Estimated by a model fitted to DFT

{"compound": "TaP(001) (I4₁md)/InS(100) (Pnnm) junction", "method": "ML-estimated r2SCAN+rVV10", "remark": "this method failed a lab check: work of separation", "ideal work of separation [J m⁻²]": 3}
{"compound": "HfO₂(111) (Fm-3m)/C(100) (Fd-3m) junction", "method": "ML-estimated r2SCAN+rVV10", "ideal work of separation [J m⁻²]": 2.31}
{"compound": "LiTl(110) (Pm-3m)/BaZnF₄(010) (Cmc2₁) junction", "method": "ML-estimated r2SCAN+rVV10", "remark": "this method failed a lab check: work of separation", "ideal work of separation [J m⁻²]": 0.67}
{"compound": "PaAs₂(001) (P4/nmm)/CaHCl(001) (P4/nmm) junction", "method": "ML-estimated r2SCAN+rVV10", "remark": "this method failed a lab check: work of separation", "ideal work of separation [J m⁻²]": 0.67}
{"compound": "NiSi(001) (Pnma)/Co₂Si(001) (Pnma) junction", "method": "ML-estimated r2SCAN+rVV10", "ideal work of separation [J m⁻²]": 3.93}
{"compound": "TaN(10-11) (P-6m2)/NbIr(101) (P4/mmm) junction", "method": "ML-estimated r2SCAN+rVV10", "ideal work of separation [J m⁻²]": 4.4}
{"compound": "I4/mmm TiGa3(101) on Fm-3m Pd(111)", "method": "ML-estimated r2SCAN+rVV10", "ideal work of separation [J m⁻²]": 4.11}
{"compound": "Be(0001) bonded to PtCoO₂(11−20)", "method": "ML-estimated r2SCAN+rVV10", "remark": "this method has passed no lab check, and failed one on pairs that react", "ideal work of separation [J m⁻²]": 3.11}
{"compound": "Pm-3m SrHg(100) on P4132 Ta3Al2C(110)", "method": "ML-estimated r2SCAN+rVV10", "ideal work of separation [J m⁻²]": 2.34}
{"compound": "Al(111) bonded to PtCoO₂(01−12)", "method": "ML-estimated r2SCAN+rVV10", "remark": "this method has passed no lab check, and failed one on pairs that react", "ideal work of separation [J m⁻²]": 2.72}
{"compound": "NiS(10-11) (R3m)/BaSnO₃(100) (Pm-3m) junction", "method": "ML-estimated r2SCAN+rVV10", "remark": "this method failed a lab check: work of separation", "ideal work of separation [J m⁻²]": 0.96}
{"compound": "Co₂MnGe(100) (Fm-3m)/BaHfN₂(001) (P4/nmm) junction", "method": "ML-estimated r2SCAN+rVV10", "remark": "this method failed a lab check: work of separation", "ideal work of separation [J m⁻²]": 1.75}
{"compound": "TiGe₂(111) (Fddd)/CuAu₃(100) (Pm-3m) junction", "method": "ML-estimated r2SCAN+rVV10", "ideal work of separation [J m⁻²]": 2.31}
{"compound": "Ni₃Sn₄(001) (C2/m)/Ta₂B(001) (I4/mcm) junction", "method": "ML-estimated r2SCAN+rVV10", "ideal work of separation [J m⁻²]": 3.78}
{"compound": "Mg(10-11) (P6₃/mmc)/Ta₂C(01-11) (P-3m1) junction", "method": "ML-estimated r2SCAN+rVV10", "ideal work of separation [J m⁻²]": 2.84}
{"compound": "VP(10-10) (P6₃/mmc)/VTc(111) (Pm-3m) junction", "method": "ML-estimated r2SCAN+rVV10", "ideal work of separation [J m⁻²]": 4.22}